{"compound": "ZrPt3", "space_group": "P1", "system": "neutral Pt vacancy, Pt-rich", "method": "ML-DFT (r2SCAN)", "ΔEf [eV]": 1.49}
{"compound": "amorphous La66Co34 oxynitride with 79% N", "method": "ML-r²SCAN with HSE06's shift", "remark": "a learned potential made the glass; this method failed a lab check", "estimated Tauc bandgap Eg [eV]": 2.68}